A (001) slab of tetragonal SrCrIrP2 (I-4m2, No. 119) was studied in ML-r²SCAN, where its γ_surf equals 0.85 J/m².

Within ML-r2SCAN+rVV10 with HSE06 band edges, V(110)/V2O5(001) is found to have a barrier height ΦBn of 0.31 eV.

A neutral vacant tellurium site in orthorhombic NbNi2Te2 (Pnma, No. 62) (Te-rich) was studied in ML-r2SCAN+rVV10, where its formation energy equals 2.38 eV.

Within ML-r²SCAN, GaAs(100) with a Ti2AlN overlayer is found to have an energy per unit interface area of -0.41 J/m².

Within ML-r2SCAN+rVV10, tetragonal RbCuPS4 (P4_2/mnm, No. 136) is found to have an effective mass of electrons of 4.4 m0.

Within ML-r²SCAN, a (011) slab of orthorhombic Zr2Ag3In3 (Pmmm, No. 47) is found to have a γ_surf of 1.25 J/m².

Within ML-r2SCAN and r2SCAN+rVV10, orthorhombic CsSbSe3 (Pnma, No. 62) is found to have a static dielectric constant ε0 of 15.5.

A (111) slab of tetragonal Ti2VGe2AsC (P-42m, No. 111) was studied in ML-r²SCAN, where its γ_surf equals 1.29 J/m².

Within ML-r2SCAN+rVV10, the (100) surface of Ba3In2P4 (Pnma) (from the bulk band edges) is found to have an ionization potential (IP) of 3.19 eV.

rhombohedral Ra2PbThO6 (R-3, No. 148) was studied in ML-HSE, where its estimated VBM–CBM gap equals 3.68 eV.

Within ML-r²SCAN, tetragonal Co6MnFe (I4/mmm, No. 139) is found to have a Drude plasma frequency of 6.13 eV.

Within ML-r²SCAN, monoclinic SbRhTe4 (P2/m, No. 10) is found to have a bulk elastic modulus of 35.3 GPa.

Sc on Pd's site in PdSe (P42/mbc) was studied in ML-DD-RSH-CAM (remark: further charges may be stable), where its trap level Et − Ev (1+/0) equals 0.84 eV.

Within ML-r²SCAN, tetragonal Ca2CuZn4Ag3 (P-4m2, No. 115) is found to have a bulk elastic modulus of 66 GPa.

Within ML-r²SCAN, AlN(000-1) with a Sb overlayer is found to have an energy per unit interface area of 1.94 J/m².

Within ML-r²SCAN, a (101) slab of monoclinic Gd(CN2)Cl (P2_1/m, No. 11) is found to have a γ_surf of 0.48 J/m².